# Properties predicted by machine learning for real and hypothetical materials (not simulated directly)

We ran ML-r²SCAN on Zn₃(NO₄)₂·4H₂O (P-1, triclinic) and found that its hole mass is 10.2 m_e.

We ran ML-r²SCAN on KIrF5 (C2/c) and found that its hole mass is 7.3 m_e.

When Mg₁₃Zn₁₂Te₃S₂₂ (C2/c, monoclinic) is calculated with ML-HSE06 with spin-orbit coupling where it matters, averaged at 300 K, the mean hole mass in HSE06 is 0.98 mₑ.

We ran ML-r2SCAN+rVV10 on CsNaCdSe₂ (I-4m2, tetragonal) and found that its hole mass is 1.20 m_e.

We ran ML-r2SCAN+U on LaMoO₄ (I4₁/amd, tetragonal) and found that its hole mass is 4.3 m_e.

When NaMgLaH₆ (P3, trigonal) is calculated with ML-r²SCAN, the hole mass is 1.51 m_e.

When K4Sm4Mo7SeO32 (Pbcn) is calculated with ML-r²SCAN, the hole mass is 19.9 m_e.

We ran ML-r²SCAN on barium gadolinium fluoride (BaGdF₅) (C2/c, monoclinic) and found that its hole mass is 10.9 m_e.

When Al₂NbO₄(OH)₃ (C2/m, monoclinic) is calculated with ML-r²SCAN, the hole mass is 4.2 m_e.

When CsLiAc2O4 (Cmcm) is calculated with ML-r²SCAN, the hole mass is 3.8 m_e.

When PbSnS₂ (Pmc2₁, orthorhombic) is calculated with ML-r²SCAN, the hole mass is 0.44 m_e.

We ran ML-r²SCAN on Sr₃MgAs₂O₉ (P-3m1, trigonal) and found that its hole mass is 2.05 m_e.